ML-r2SCAN+rVV10 gives a SrN2O6(111)/hexagonal MoTe2(0001) junction, fit 2 an interface dipole of 0.06 eV.
ML-r2SCAN+rVV10 gives a LaPd3(100)/Ge(100) junction an interface dipole of 0.13 eV.
ML-r2SCAN+rVV10 gives Fm-3m YP(100) on P21/c HfO2(10-1) an interface dipole of 0.13 eV.
ML-r2SCAN+rVV10 gives a SiO2(110) (I-42d)/Li3P(0001) junction an interface dipole of 3.40 eV.
ML-r2SCAN+rVV10 gives a Nb3Au(110)/CaO(100) junction an interface dipole of 3.06 eV.
ML-r2SCAN+rVV10 predicts that an Y3TaO7(100)/Mg2SiO4(100) junction has an interface dipole of -0.24 eV.
ML-r2SCAN+rVV10 predicts that a NaCl(100)/ZnGa2O4(111) junction, fit 3 has an interface dipole of 0.05 eV.
ML-r2SCAN+rVV10 predicts that a Mg(0001)/SrS2(001) junction, fit 2 has an interface dipole of -1.34 eV.